ML-r2SCAN+rVV10 gives NaCl(100) [Fm-3m] deposited on Cu3TaTe4(100) [P-43m] (remark: this method failed a lab check) a work of interfacial separation of 0.44 J m⁻².